Surrogate-model predictions

rutile GeO<sub>2</sub> in P4<sub>2</sub>/mnm, no. 136, Ga substituting for Ge complexed with interstitial C | surrogate HSE06 hybrid DFT (remark: shallow levels aren't counted) | trap level E<sub>t</sub> − E<sub>v</sub> (3+/+): 1.88 eV
corundum (Al<sub>2</sub>O<sub>3</sub>), Cl substituting for O complexed with S substituting for O | estimated HSE06 hybrid DFT | complex binding energy (positive if bound) for Cl<sub>O</sub><sup>-</sup> + S<sub>O</sub><sup>0</sup> -> (Cl<sub>O</sub>–S<sub>O</sub>)<sup>-</sup>: 0.64 eV
cubic diamond (C), substitutional In impurity complexed with a substitutional N impurity | estimated HSE06 hybrid DFT | complex binding energy (positive if bound) for In<sub>C</sub><sup>-</sup> + N<sub>C</sub><sup>0</sup> -> (In<sub>C</sub>–N<sub>C</sub>)<sup>-</sup>: 2.07 eV
zinc-blende AlAs in F-43m, no. 216, Mo substituting for Al complexed with an As-site vacancy | ML-HSE06 hybrid DFT (remark: shallow levels aren't counted) | trap depth E<sub>c</sub> − E<sub>t</sub> (-/2-): 0.21 eV
AlN in P63mc, O migration by the interstitial mechanism, wurtzite, charge +2 | ML-r2SCAN meta-GGA | migration barrier: 2.33 eV
anatase TiO2 in I41/amd, Nb on Ti's site next to Si on Ti's site | ML-estimated HSE06 hybrid DFT | complex binding energy (positive if bound) for Fermi level at the conduction band minimum: 0.06 eV
ordered Hf<sub>0.5</sub>Zr<sub>0.5</sub>O<sub>2</sub> in Pc, no. 7, B substituting for Hf complexed with Ca substituting for Hf, long-range-ordered alloy | ML-estimated HSE06 hybrid DFT (remark: shallow levels aren't counted) | trap level E<sub>t</sub> − E<sub>v</sub> (3-/5-): 5.58 eV
monoclinic HfO2 in P21/c, Ca on Hf's site next to Ca on Hf's site | surrogate HSE06 hybrid DFT | complex binding energy (positive if bound) for Ca<sub>Hf</sub><sup>-</sup> + Ca<sub>Hf</sub><sup>0</sup> -> (Ca<sub>Hf</sub>–Ca<sub>Hf</sub>)<sup>-</sup>: 1.07 eV